# ML estimates (not calculations)

cubic Sr₁₂Eu₆V₃Bi₁₆H₃₂ (No. 225) by ML-HSE06 -> estimated energy gap 0.2 eV